Machine-learning estimates, not calculations

Within ML-r²SCAN+rVV10, BaHfN₂(001) with a Ti₅Si₄(001) overlayer (remark: this method failed a lab check: work of separation) is found to have an ideal work of separation of 1.42 J m⁻².
Within ML-r²SCAN+rVV10, YNi₂(111) with a Pd₅B₂(201) overlayer is found to have an ideal work of separation of 3.79 J m⁻².
Within ML-r²SCAN+rVV10, Na(110) deposited on SrF₂(110) (remark: this method failed a lab check: a work of adhesion's change between two substrates) is found to have an ideal work of separation of 0.46 J m⁻².
tetragonal PbTiO₃(210) with a Mo₂N(001) overlayer was studied in ML-r²SCAN+rVV10 (remark: this method failed a lab check: work of separation), where its ideal work of separation equals 2.22 J m⁻².
PtSi(100) with a Hf(0001) overlayer was studied in ML-r²SCAN+rVV10, where its ideal work of separation equals 4.19 J m⁻².
C2/m Ni3Sn4(100) on Fm-3m MgS(100) was studied in ML-r²SCAN+rVV10 (remark: this method failed a lab check: work of separation), where its ideal work of separation equals 1.09 J m⁻².
Te₂SO₇(010) with a FeAl₃Si₂(110) overlayer was studied in ML-r²SCAN+rVV10 (remark: this method failed a lab check: work of separation), where its ideal work of separation equals 0.62 J m⁻².
LaCuOS(102) with an YZn(110) overlayer was studied in ML-r²SCAN+rVV10 (remark: this method failed a lab check: work of separation), where its ideal work of separation equals 1.57 J m⁻².
Within ML-r²SCAN+rVV10, KAuO₂(001) with a VTc(100) overlayer (remark: this method failed a lab check: work of separation) is found to have an ideal work of separation of 0.39 J m⁻².
Within ML-r²SCAN+rVV10, ZrMo₂(100) with a LaMg₃(100) overlayer is found to have an ideal work of separation of 2.86 J m⁻².
Within ML-r²SCAN+rVV10, LaSe(100) with an Al(110) overlayer is found to have an ideal work of separation of 1.07 J m⁻².
Within ML-r²SCAN+rVV10, Ta₂AlC(0001) with an YbIn(110) overlayer is found to have an ideal work of separation of 3.32 J m⁻².
Within ML-r²SCAN+rVV10, LaOF(100) with a VFeSb(100) overlayer is found to have an ideal work of separation of 1.33 J m⁻².
P63/mmc Ti2AlN(0001) on Cmcm AgCuS(001) was studied in ML-r²SCAN+rVV10 (remark: this method failed a lab check: work of separation), where its ideal work of separation equals 3.71 J m⁻².
ZrTe(112̄0) with an AuSn₄(001) overlayer was studied in ML-r²SCAN+rVV10, where its ideal work of separation equals 1.25 J m⁻².
RbTmS₂(101̄4) with a CuAl₂(101) overlayer was studied in ML-r²SCAN+rVV10 (remark: this method failed a lab check: work of separation), where its ideal work of separation equals 0.97 J m⁻².
RuAl(110) deposited on PdSi(011) was studied in ML-r²SCAN+rVV10 (remark: this method has passed no lab check, and failed one on pairs that react), where its ideal work of separation equals 3.12 J m⁻².
Within ML-r²SCAN+rVV10, LaAsTe(001) with a Co₂MnGe(100) overlayer (remark: this method failed a lab check: work of separation) is found to have an ideal work of separation of 2.32 J m⁻².
BaMg₂As₂(101̄1) with an YSi(010) overlayer was studied in ML-r²SCAN+rVV10 (remark: this method failed a lab check: work of separation), where its ideal work of separation equals 1.18 J m⁻².
PtSn(101̄1) with a Ni₃P(110) overlayer was studied in ML-r²SCAN+rVV10, where its ideal work of separation equals 2.52 J m⁻².
Within ML-r²SCAN+rVV10, PbSe(110) with a PdCoO₂(011̄2) overlayer (remark: this method failed a lab check: work of separation) is found to have an ideal work of separation of 1.14 J m⁻².
Within ML-r²SCAN+rVV10, BaMg₂Bi₂(0001) with a PdAs₂(111) overlayer (remark: this method failed a lab check: work of separation) is found to have an ideal work of separation of 1.41 J m⁻².
Within ML-r²SCAN+rVV10, TaAs(001) with an AcH₂(111) overlayer is found to have an ideal work of separation of 2.72 J m⁻².
Within ML-r²SCAN+rVV10, NiAl(110) deposited on PbWO₄(001) (remark: this method failed a lab check: a work of adhesion's change between two substrates) is found to have an ideal work of separation of 0.72 J m⁻².
tetragonal BaTiO₃(110) with a Rh(100) overlayer was studied in ML-r²SCAN+rVV10 (remark: this method failed a lab check: work of separation), where its ideal work of separation equals 1.59 J m⁻².
Within ML-r²SCAN+rVV10, Tl(0001) deposited on B-terminated Mo₂B(001) (remark: this method has passed no lab check, and failed one on pairs that react) is found to have an ideal work of separation of 1.58 J m⁻².
Within ML-r²SCAN+rVV10, BaHCl(001) with a β-Co(100) overlayer (remark: this method failed a lab check: work of separation) is found to have an ideal work of separation of 0.44 J m⁻².
PtSe₂(0001) with a RuAl(111) overlayer was studied in ML-r²SCAN+rVV10, where its ideal work of separation equals 1.9 J m⁻².
Fm-3m Pb(111) on Pnma Pt2Ge3(100) was studied in ML-r²SCAN+rVV10, where its ideal work of separation equals 1.99 J m⁻².
Within ML-r²SCAN+rVV10, Na₂O(110) with a Nb(110) overlayer (remark: this method failed a lab check: work of separation) is found to have an ideal work of separation of 1.77 J m⁻².
Ibam Ti6Ge5(011) on Pm-3m CoGa(110) was studied in ML-r²SCAN+rVV10, where its ideal work of separation equals 3.24 J m⁻².
KTbS₂(0001) with a Nb(111) overlayer was studied in ML-r²SCAN+rVV10 (remark: this method failed a lab check: work of separation), where its ideal work of separation equals 0.57 J m⁻².